These calculated values have been blurred a little, so none is exact.

The conduction band offset (top layer relative to the bottom layer) that approximate r2SCAN+rVV10 with HSE06 band edges assigns to a MoSSe/zirconium disulfide heterobilayer is about 1.49 eV.
We consider Mo0.75W0.25Te2 on InSe, for which the approximate r2SCAN+rVV10 with HSE06 band edges conduction band offset (top layer relative to the bottom layer) is 0.5 eV.
The predicted conduction band offset (top layer relative to the bottom layer) for a calcium hydroxide/Mo0.25W0.75S2 heterobilayer, using approximate r2SCAN+rVV10 with HSE06 band edges, is 3.1 eV.
The conduction band offset (top layer relative to the bottom layer) for a magnesium bromide/MoSTe heterobilayer, according to approximate r2SCAN+rVV10 with HSE06 band edges, is 0.95 eV.
Using approximate r2SCAN+rVV10 with HSE06 band edges, we find that the conduction band offset (top layer relative to the bottom layer) for a zirconium trisulfide/hafnium nitride bromide heterobilayer is about -1.03 eV.
For a ZrSeS/PtSeTe heterobilayer (remark: unreliable, as it has next to no gap), the conduction band offset (top layer relative to the bottom layer) at the approximate r2SCAN+rVV10 with HSE06 band edges level of theory is -1.14 eV.
For a molybdenum ditelluride/germanium monohydride heterobilayer, the conduction band offset (top layer relative to the bottom layer) expected from approximate r2SCAN+rVV10 with HSE06 band edges is -0.6 eV.
For the conduction band offset (top layer relative to the bottom layer) of a Sb2Te2Se/platinum disulfide heterobilayer, approximate r2SCAN+rVV10 with HSE06 band edges yields about -0.6 eV.
For the conduction band offset (top layer relative to the bottom layer) for a WSi2N4/molybdenum sulfide selenide heterobilayer, the approximate r2SCAN+rVV10 with HSE06 band edges value is 1.41 eV.
If you need the conduction band offset (top layer relative to the bottom layer) for a hafnium nitride iodide/Mo0.5W0.5Se2 heterobilayer, approximate r2SCAN+rVV10 with HSE06 band edges gives -0.16 eV.
Approximate r2SCAN+rVV10 with HSE06 band edges | a WSi2N4/Mo0.25W0.75Se2 heterobilayer | conduction band offset (top layer relative to the bottom layer) | 0.31 eV
The approximate r2SCAN+rVV10 with HSE06 band edges prediction for the conduction band offset (top layer relative to the bottom layer) of a palladium disulfide/tungsten disulfide heterobilayer is -0.3 eV.
With the approximate r2SCAN+rVV10 with HSE06 band edges functional, the conduction band offset (top layer relative to the bottom layer) for PtO2 on WSi2N4 works out to -2.18 eV.
Property: conduction band offset (top layer relative to the bottom layer); system: a PtTeS/phosphorene heterobilayer (remark: unreliable, as it has next to no gap); approximate r2SCAN+rVV10 with HSE06 band edges value: -1.10 eV.
For a system consisting of CdPSe3 on WSe2, the approximate r2SCAN+rVV10 with HSE06 band edges conduction band offset (top layer relative to the bottom layer) is -0.46 eV.
Our approximate r2SCAN+rVV10 with HSE06 band edges estimate of the conduction band offset (top layer relative to the bottom layer) for a zirconium trisulfide/tin monosulfide heterobilayer is about -1.35 eV.
